Ca2Tl5Si2 (P4/mmm)
functional: ML-r2SCAN
crystal binding energy relative to isolated atoms: 2.87 eV/atom

Sr2CaSi6Pd9 (R3m)
functional: ML-r2SCAN
interband part of Im ε(ω) at a photon energy of 0.5 eV: 77